crystal	method	Schottky barrier to the conduction band [eV]
film of RuAl(110) on PbF2(111)	ML-r2SCAN+rVV10 with HSE06 band edges	2.31
film of Cu(001) on MgAl2O4(001)	ML-r2SCAN+rVV10 with HSE06 band edges	3.08
Mo(110) on LiAlO2(100) (γ-LiAlO2 structure)	ML-r2SCAN+rVV10 with HSE06 band edges	2.17
Fe(110) on NaTaO3(010) (orthorhombic perovskite structure)	ML-r2SCAN+rVV10 with HSE06 band edges	0.16
film of Sn(100) on YAlO3(010)	ML-r2SCAN+rVV10 with HSE06 band edges	3.80
film of CuZn(110) on TiO2-ended SrTiO3(001)	ML-r2SCAN+rVV10 with HSE06 band edges	0.30
film of Mo(110) on Cu2O(111)	ML-r2SCAN+rVV10 with HSE06 band edges	0.98
film of Zn(0001) on corundum-structured Ga2O3(01−12)	ML-r2SCAN+rVV10 with HSE06 band edges	0.91
film of Cu3Au(111) on WO3(001)	ML-r2SCAN+rVV10 with HSE06 band edges	0.27
TiN(001) on Sr2TiO4(001) (K2NiF4 structure)	ML-r2SCAN+rVV10 with HSE06 band edges	-0.11
film of Nb(110) on HfGeO4(001)	ML-r2SCAN+rVV10 with HSE06 band edges	1.83
film of Ce(111) on Sc2O3(110)	ML-r2SCAN+rVV10 with HSE06 band edges	1.21
Sr(111) on BeAl2O4(100) (olivine structure)	ML-r2SCAN+rVV10 with HSE06 band edges	3.60
In(101) on PbWO4(001) (scheelite structure)	ML-r2SCAN+rVV10 with HSE06 band edges	0.95
film of Bi(0001) on CdF2(110)	ML-r2SCAN+rVV10 with HSE06 band edges	1.04
film of Ti(0001) on NaTaO3(120)	ML-r2SCAN+rVV10 with HSE06 band edges	-0.05
film of Ag(001) on BaWO4(001)	ML-r2SCAN+rVV10 with HSE06 band edges	1.94
film of Os(0001) on BaF2(111)	ML-r2SCAN+rVV10 with HSE06 band edges	3.66
film of NiAl(110) on LiGaO2(100)	ML-r2SCAN+rVV10 with HSE06 band edges	1.42
film of V(110) on CaMoO4(112)	ML-r2SCAN+rVV10 with HSE06 band edges	0.60
film of NiAl(110) on La2SiO5(−101)	ML-r2SCAN+rVV10 with HSE06 band edges	2.58
film of Cd(0001) on ZrSiO4(100)	ML-r2SCAN+rVV10 with HSE06 band edges	1.45
film of CuPd(110) on LiF(001)	ML-r2SCAN+rVV10 with HSE06 band edges	6.39
film of Au(111) on SrO-ended SrTiO3(001)	ML-r2SCAN+rVV10 with HSE06 band edges	2.28